Calculated results with some random noise added

AlAs (F-43m), interstitial Li in charge state +1, zinc-blende | approximate r2SCAN | diffusion barrier (in all three dimensions) 0.75 eV
monoclinic HfO2, complex of Ca at a Hf site and interstitial Cu | approximate HSE06 | transition level for -1/-3 relative to the VBM 5.53 eV
anatase TiO2, Nb at a site normally held by Ti next to the Mg_Ti substitutional defect | approximate HSE06 (remark: the host may rearrange around Mg_Ti–Nb_Ti(+2); the host may rearrange around Mg_Ti(+1)) | binding energy of the pair in charge state +2 0.04 eV
zincite (ZnO), F on O's site next to a vacancy of Zn | approximate HSE06 | neutral-state association energy 3.8 eV
Hf0.5Zr0.5O2 in hafnia's polar orthorhombic form, with Hf and Zr in alternate (001) planes, nearest-neighbour pair of the Ti-on-Hf substitution and interstitial H | approximate HSE06 | transition level for 0/-2 relative to the VBM 4.45 eV
SiC (P63mc), Si-site Te with an adjacent Si vacancy in charge state -2, 4H | approximate HSE06 | long-range migration barrier (within the (0 0 1) plane) 4.66 eV
Al2O3 (R-3c), C_O–V_O pair carrying total charge -2, corundum | approximate r2SCAN (remark: At the highest saddle the closed shell isn't the lowest electronic state) | diffusion barrier (in all three dimensions) 5.18 eV
zinc-blende CdTe (F-43m), Cl substituting for Te paired with substitutional Na on the Cd sublattice | approximate HSE06 | binding energy for Cl_Te(+1) + Na_Cd(-1) → Cl_Te–Na_Cd(0) 0.88 eV
hexagonal GaN, As on N's site next to Cd on Ga's site | approximate HSE06 (remark: As_N–Cd_Ga(+3) can rearrange into a lower defect; As_N–Cd_Ga can rearrange into a lower defect) | binding energy with the Fermi level at the valence band's top 1.63 eV
fluorite CaF2, Y substituting for Ca and a vacancy on the F sublattice on neighbouring sites | approximate HSE06 | (+1/0) level measured from the valence band maximum 7.35 eV
wurtzite AlN, Li_Al substitution next to a titanium atom occupying an aluminum site | approximate HSE06 | thermodynamic 0/-1 level above the valence band 0.94 eV
zinc-blende SiGe (F-43m), vacancy of Ge next to a vacancy of Si, an ordered alloy | approximate HSE06 (remark: v_Ge–v_Si(0) can rearrange into a lower defect; v_Ge–v_Si can rearrange into a lower defect) | position of the 0/-1 level above the VBM 0.51 eV
β-Si3N4, 1NN complex of the C_N substitutional defect with Ge substituting for Si | approximate HSE06 | association energy for C_N(+1) + Ge_Si(0) → C_N–Ge_Si(+1) 0.2 eV
monoclinic ZrO2, germanium on the zirconium site paired with substitutional nitrogen on the oxygen sublattice | approximate HSE06 | energy gain upon Ge_Zr(-2) + N_O(-1) → Ge_Zr–N_O(-3) -0.7 eV
cubic BAs (F-43m), C at a site normally held by As next to a single As atom replacing B | approximate HSE06 (remark: As_B–C_As(0) can rearrange into a lower defect; As_B–C_As can rearrange into a lower defect) | energy of the 0/-1 transition below the conduction band bottom 0.22 eV
InGaZnO4 (P2/m), single Mg atom replacing Zn paired with a single O vacancy at nearest-neighbour distance, an ordered alloy | approximate HSE06 | defect-pair binding energy for Mg_Zn(0) + v_O(0) → Mg_Zn–v_O(0) -0.28 eV
zinc-blende GaAs, Se substituting for As beside a S_As substitution | approximate HSE06 | Fermi-level-dependent binding energy at the valence band's top -0.14 eV
zircon-type HfSiO4, nearest-neighbour pair of La occupying one Hf site and P substituting for Si | approximate HSE06 | complex binding energy, La_Hf(-1) + P_Si(+1) → La_Hf–P_Si(0) 0.55 eV
rutile SnO2 (P42/mnm), magnesium on the tin site | approximate HSE06 | E_C − ε(-1/-2) 1.61 eV
α-quartz SiO2, extra, interstitial copper atom | approximate HSE06 (remark: the host may rearrange around Cu_i(-1)) | thermodynamic charge transition level (+1/-1) from the valence band 6.31 eV
GaSb (F-43m), interstitial Na diffusion, zinc-blende, charge +1 | approximate HSE06 | activation energy for migration (in all three dimensions) 1.05 eV
bixbyite Sc2O3, first-neighbour pair formed by Si occupying one Sc site and the F-on-O substitution | approximate HSE06 | binding energy (attraction positive) for F_O(+1) + Si_Sc(+1) → F_O–Si_Sc(+2) 0.25 eV
2H-WS2, Nb substituting for W immediately neighbouring O occupying one S site | approximate HSE06 | equilibrium binding energy at the valence band's top -0.28 eV
β-Ga2O3, nearest-neighbor pair of a H atom at an interstitial site and a Sn atom occupying a Ga site | approximate HSE06 | binding energy with the Fermi level at the host's own trapped hole's level -0.52 eV